Estimates for ideal, clean interfaces

{"formula": "fcc Al (100) on an orthorhombic BaH2 (001) substrate", "xc": "estimated r2SCAN+rVV10", "remark": "this method failed a lab check: work of separation", "work of separation [J/m²]": 0.6}
{"formula": "B20 PdGa (100) on a rock-salt KF (100) substrate", "xc": "estimated r2SCAN+rVV10", "remark": "this method failed a lab check: work of separation", "work of separation [J/m²]": 0.4}
{"formula": "Pm-3m CoAl(110) on P63/mmc InGaO3(0001)", "xc": "estimated r2SCAN+rVV10", "remark": "this method failed a lab check: work of separation", "work of separation [J/m²]": 2.2}
{"formula": "γ′-Cu3Al (001) on a cubic YbHg (100) substrate", "xc": "estimated r2SCAN+rVV10", "work of separation [J/m²]": 2.5}
{"formula": "rock-salt LiH (100) on a monoclinic As2Te3 (001) substrate", "xc": "estimated r2SCAN+rVV10", "work of separation [J/m²]": 0.3}
{"formula": "trigonal Ti6O (0001) on a trigonal CaSb2O6 (11-20) substrate", "xc": "estimated r2SCAN+rVV10", "remark": "this method failed a lab check: work of separation", "work of separation [J/m²]": 5.9}
{"formula": "trigonal PtSe2 (0001) on a tetragonal Co2B (101) substrate", "xc": "estimated r2SCAN+rVV10", "work of separation [J/m²]": 1.8}
{"formula": "hexagonal Zn (0001) on an orthorhombic Ag2SeO4 (001) substrate", "xc": "estimated r2SCAN+rVV10", "remark": "this method failed a lab check: work of separation", "work of separation [J/m²]": 0.9}
{"formula": "tetragonal CuGaS2 (101) on a tetragonal CuAlS2 (101) substrate", "xc": "estimated r2SCAN+rVV10", "work of separation [J/m²]": 1.8}
{"formula": "cubic ScPt3 (100) on a tetragonal Ni3P (110) substrate", "xc": "estimated r2SCAN+rVV10", "work of separation [J/m²]": 3.2}
{"formula": "Pu2C3-type Y2C3 (110) on a cubic CdTe (110) substrate", "xc": "estimated r2SCAN+rVV10", "remark": "this method failed a lab check: work of separation", "work of separation [J/m²]": 1.5}
{"formula": "cubic Ti2C (110) on a fcc Ag (110) substrate", "xc": "estimated r2SCAN+rVV10", "work of separation [J/m²]": 3.1}
{"formula": "P-42m AgIn5Se8(001) on P-4m2 AlGaAs2(100) [zincblende (110)]", "xc": "estimated r2SCAN+rVV10", "work of separation [J/m²]": 0.3}
{"formula": "Ag(001) on Si-ended CoSi(111) (FeSi structure)", "xc": "estimated r2SCAN+rVV10", "remark": "this method has passed no lab check, and failed one on pairs that react", "work of separation [J/m²]": 2.4}
{"formula": "cubic V3Sb (100) on an AlB2-type YbSi2 (11-20) substrate", "xc": "estimated r2SCAN+rVV10", "work of separation [J/m²]": 2.6}
{"formula": "I-4 Cu2ZnSnS4(001) on R-3m NaLuS2(10-14)", "xc": "estimated r2SCAN+rVV10", "work of separation [J/m²]": 1}
{"formula": "cubic NbRuSb (110) on a cubic RbCaF3 (110) substrate", "xc": "estimated r2SCAN+rVV10", "work of separation [J/m²]": 1.4}
{"formula": "hexagonal Zr3Al3C5 (0001) on a cubic ScSb (100) substrate", "xc": "estimated r2SCAN+rVV10", "work of separation [J/m²]": 1.7}
{"formula": "TaN (10-11) (P-6m2) on a cubic TlBr (110) substrate", "xc": "estimated r2SCAN+rVV10", "remark": "this method failed a lab check: work of separation", "work of separation [J/m²]": 1.7}
{"formula": "Pnnm NiSb2(101) on Pm-3m CsPbCl3(100)", "xc": "estimated r2SCAN+rVV10", "remark": "this method failed a lab check: work of separation", "work of separation [J/m²]": 0.4}
{"formula": "hexagonal Cd (0001) on a rhombohedral RbPrSe2 (10-11) substrate", "xc": "estimated r2SCAN+rVV10", "remark": "this method failed a lab check: work of separation", "work of separation [J/m²]": 0.3}
{"formula": "cubic TiW (110) [bcc (110)] on a marcasite-type NiSb2 (101) substrate", "xc": "estimated r2SCAN+rVV10", "work of separation [J/m²]": 2.8}
{"formula": "oP10-CrB4 (101) on a FeB-type ZrGe (110) substrate", "xc": "estimated r2SCAN+rVV10", "work of separation [J/m²]": 2.4}
{"formula": "Pmmn TaNi3(010) on F-43m BN(110)", "xc": "estimated r2SCAN+rVV10", "remark": "this method failed a lab check: work of separation", "work of separation [J/m²]": 2.5}